These calculated values have been blurred a little, so none is exact

ferroelectric orthorhombic HfO2, Sr replacing a Hf atom beside substitutional F on the O sublattice; approximate HSE06 (remark: the host may rearrange around F_O–Sr_Hf(+1)); transition level above valence band (+1/-1): 1.29 eV
bixbyite In2O3 in Ia-3, nearest-neighbour configuration of a vacant In site and substitutional Sn on the In site; approximate HSE06 (remark: the host may rearrange around Sn_In–v_In(+2); the host may rearrange around Sn_In–v_In(+1)); transition level above valence band (+2/+1): 0.2 eV
hexagonal GaN, complex of an O atom occupying a N site and the N vacancy; approximate HSE06; transition level above valence band (+4/+2): -0.07 eV
alpha-quartz SiO2 in P3221, Hf on Si's site next to Mg on Si's site; approximate HSE06; thermodynamic -1/-2 level above the valence band: 3.91 eV
2H-AlN, Ge_Al-Y_Al complex; approximate HSE06 (remark: the host may rearrange around Ge_Al–Y_Al(-1); the host may rearrange around Ge_Al–Y_Al(-2); some electrons of Ge_Al–Y_Al(-2) may be the host's own; a lower state of Ge_Al–Y_Al(-2) may be missing); energy of the -1/-2 transition above the valence band top: 5.4 eV
bulk 2H-MoS2, nearest-neighbor pair of a sulfur vacancy and rhenium replacing a molybdenum atom; approximate HSE06; thermodynamic 0/-1 level above the valence band: 0.72 eV
θ-Al2O3, N substituting for O and the N-on-O substitution side by side; approximate HSE06; transition level above valence band (+3/+2): 1.08 eV
zinc-blende InP, substitutional C on the P site directly beside C substituting for P; approximate HSE06; energy of the +2/-2 transition above the valence band top: 0.42 eV
α-quartz GeO2, nearest-neighbour configuration of a single F atom replacing O and a single N atom replacing O; approximate HSE06 (remark: F_O–N_O(0) has rearranged away from the named sites; at or just beyond a band edge in HSE06); transition level for 0/-2 relative to the VBM: 5.62 eV
beta-Si3N4 in P63/m, B at a site normally held by Si and interstitial O on neighbouring sites; approximate HSE06 (remark: B_Si–O_i(+1) can rearrange into a lower defect; B_Si–O_i(0) can rearrange into a lower defect; B_Si–O_i can rearrange into a lower defect); (+1/0) level measured from the valence band maximum: 0.38 eV
zinc-blende SiGe, complex of interstitial F and a F_i interstitial, an ordered alloy; approximate HSE06 (remark: F_i–F_i(0) can rearrange into a lower defect; at or just beyond a band edge in HSE06); ε(0/-2) referenced to the valence band edge: 0.58 eV
HfSiO4 in I41/amd, Al on Si's site next to Al on Si's site; approximate HSE06; location of ε(0/-2) above the valence band edge: 1.66 eV
4H-SiC in P63mc, Sc on Si's site next to vanadium (V, which isn't a vacancy) on Si's site; approximate HSE06; (0/1-) acceptor level above the valence band: 2.31 eV
β-Ga2O3, Cl replacing an O atom paired with Zn on the Ga site; approximate HSE06; E(+1/0) − E_VBM: 1.2 eV
CuAu-I ordered InGaAs2 in P-4m2, complex of Be substituting for Ga and a missing Ga atom, an ordered alloy; approximate HSE06 (remark: Be_Ga–v_Ga(-1) can rearrange into a lower defect; Be_Ga–v_Ga can rearrange into a lower defect); -1/-2 level, VBM-referenced: 0.41 eV
cassiterite (SnO2), carbon in place of one oxygen atom; approximate HSE06; energy of the +2/-1 transition above the valence band top: 2.67 eV
cubic Sc2O3 in Ia-3, nearest-neighbour configuration of an empty Sc lattice site and a single Al atom replacing Sc; approximate HSE06; transition level above valence band (0/-3): 1.97 eV
monoclinic ZrO2, F_i interstitial beside substitutional Si on the Zr sublattice; approximate HSE06 (remark: the host may rearrange around Si_Zr–F_i(0); Si_Zr–F_i can rearrange into a lower defect); transition level above valence band (0/-1): 0.95 eV
C in Fd-3m, vacant C site and As on the C sublattice on neighbouring sites; approximate HSE06; transition level above valence band (+1/0): 0.69 eV